Estimates, from a fitted model

RbHf6Sb2    ML-estimated electrical resistivity    38.5 μΩ cm
Short answer: ML-estimated electrical resistivity of PbIr2Yb [I4/mmm, tetragonal] is 53 μΩ cm.